These calculated values have been blurred a little, so none is exact

| Compound | Space group | Case | Method | Remark | Result |
|---|---|---|---|---|---|
| ordered ferroelectric Hf$_{0.5}$Zr$_{0.5}$O$_2$ | - | migration of the nitrogen interstitial, triply negative | approximate r²SCAN | - | migration barrier E$_m$ in the [1 0 0] direction 1.03 eV |
| monoclinic ZrO$_2$ | - | complex formed by germanium on the zirconium site and chlorine on the oxygen site | approximate HSE | - | E$_b$ (energy released on pairing) for n-type limit, E$_F$ = E$_c$ 0.48 eV |
| GaP | - | migration of the nickel interstitial, net charge 0 | approximate HSE | - | 3D migration barrier 0.06 eV |
| Si | - | migration of the tantalum interstitial, net charge 0, unpaired electrons: 1 | approximate HSE | If the spin changes on the way, to 3 unpaired electrons, the barrier in r2SCAN could be as low as 2.43 eV; If the spin changes on the way, to 3 unpaired electrons, the barrier in HSE06 could be as low as 2.36 eV | 3D migration barrier 2.52 eV |
| sapphire (Al$_2$O$_3$) | - | complex formed by nitrogen on the oxygen site and germanium on the aluminum site | approximate HSE | Ge_Al–N_O(+4) may not be converged | E$_{CBM}$ - E(2+/4+) 7.76 eV |
| Ge | - | migration of the nitrogen interstitial, singly positive | approximate r²SCAN | The final single points moved r2SCAN's barrier by -0.13 eV, so it depends on the k-points, or on which electronic state a run finds | 3D migration barrier 0.01 eV |
| 4H-SiC | - | complex formed by the fluorine interstitial and vanadium on the silicon site | approximate HSE | - | E$_b$ (energy released on pairing) for E$_F$ = E$_v$ + E$_g$/2 0.95 eV |
| bixbyite In$_2$O$_3$ | - | diffusion of indium-site boron via indium vacancies, triply negative | approximate HSE | - | 3D migration barrier 2.59 eV |
| monoclinic HfO$_2$ | P2$_1$/c, No. 14 | complex formed by a hafnium vacancy and tin on the hafnium site | approximate HSE | the host may rearrange around Sn_Hf–v_Hf(-2); Sn_Hf–v_Hf(-4) may not be converged; Sn_Hf–v_Hf can rearrange into a lower defect | E$_{CBM}$ - E(4-/2-) 3.81 eV |
| α-quartz SiO$_2$ | - | carbon on the oxygen site | approximate HSE | - | E(-/0) - E$_{VBM}$ 5.39 eV |
| hexagonal La$_2$O$_3$ | - | migration of the platinum interstitial, net charge 0 | approximate HSE | - | energy barrier for migration within the (0 0 1) plane 1.08 eV |
| CaF$_2$ | Fm-3m, No. 225 | complex formed by yttrium on the calcium site and oxygen on the fluorine site | approximate HSE | - | E(0/+) - E$_{VBM}$ 3.66 eV |
| BN | F-43m, No. 216 | complex formed by a boron vacancy and sulfur on the nitrogen site | approximate HSE | S_N–v_B(0) has rearranged away from the named sites | E(0/+) - E$_{VBM}$ 0.89 eV |
| hafnon (HfSiO$_4$) | - | complex formed by nitrogen on the oxygen site and lanthanum on the hafnium site | approximate HSE | - | E$_b$ (energy released on pairing) for (La$_{\mathrm{Hf}}$-N$_{\mathrm{O}}$) (q = -2) formed from La$_{\mathrm{Hf}}$ (q = -1) + N$_{\mathrm{O}}$ (q = -1) -0.52 eV |
| 2H-WS2 | P63/mmc | C on S's site next to Re on W's site | approximate HSE | the donor level of Re_W is probably too deep | E$_b$ (energy released on pairing) for (C$_{\mathrm{S}}$-Re$_{\mathrm{W}}$) (q = 0) formed from C$_{\mathrm{S}}$ (q = -1) + Re$_{\mathrm{W}}$ (q = +1) 0.89 eV |
| InP | - | complex formed by oxygen on the phosphorus site and carbon on the phosphorus site | approximate HSE | - | E$_b$ (energy released on pairing) for (C$_{\mathrm{P}}$-O$_{\mathrm{P}}$) (q = 0) formed from C$_{\mathrm{P}}$ (q = -1) + O$_{\mathrm{P}}$ (q = +1) 0.56 eV |